Estimated by a model fitted to DFT

Diffusion of interstitial tungsten in garnet YAG (q=+4) was studied in ML-estimated r2SCAN, where its migration barrier equals 1.59 eV. N migration by the interstitial mechanism in Cu2O (Pn-3m) (cuprite, charge +1) was studied in estimated HSE06, where its migration barrier equals 1.24 eV. Diffusion of interstitial bromine in wurtzite beryllium oxide (q=+1) was studied in ML-r2SCAN, where its migration barrier equals 1.67 eV. Diffusion of interstitial cobalt in anatase titanium dioxide (q=+2) was studied in estimated HSE06, where its migration barrier equals 0.78 eV. Within surrogate HSE06, diffusion of interstitial molybdenum in rutile tin dioxide (q=+2) is found to have a migration barrier of 1.39 eV. Within surrogate HSE06, W migration by the vacancy mechanism in Y2O3 (Ia-3) (bixbyite, on Y's site, paired with a vacancy of Y, charge 0) is found to have a migration barrier of 3.3 eV. Cu migration by the interstitial mechanism in GaSb (F-43m) (zinc-blende, charge 0) was studied in ML-predicted r2SCAN, where its migration barrier equals 0.25 eV. Migration of the Na_La–V_La pair in hexagonal lanthanum oxide (q=-5) was studied in estimated HSE06, where its migration barrier equals 1.57 eV. Within ML-r2SCAN, diffusion of interstitial ruthenium in bulk 2H-tungsten diselenide (q=+2) is found to have a migration barrier of 1.51 eV. Within ML-estimated HSE06, diffusion of interstitial carbon in α-quartz germanium dioxide (q=+4) is found to have a migration barrier of 1.36 eV. Diffusion of interstitial zirconium in rhombohedral yttrium oxyfluoride (q=0) was studied in surrogate r2SCAN, where its migration barrier equals 1.65 eV. Diffusion of interstitial antimony in fluorite-type calcium fluoride (q=-1) was studied in estimated HSE06, where its migration barrier equals 0.78 eV. Fe migration by the interstitial mechanism in InGaZnO4 (P2/m) (ordered crystalline, charge +1) was studied in ML-estimated r2SCAN, where its migration barrier equals 0.44 eV. Migration of the S_O–V_O pair in rhombohedral lithium tantalate (q=+2) was studied in estimated r2SCAN, where its migration barrier equals 2.13 eV. Within surrogate r2SCAN, diffusion of interstitial palladium in zinc-blende ZnTe (q=+2) is found to have a migration barrier of 0.5 eV. Diffusion of interstitial platinum in zinc-blende ZnS (q=+1) was studied in surrogate r2SCAN, where its migration barrier equals 0.47 eV.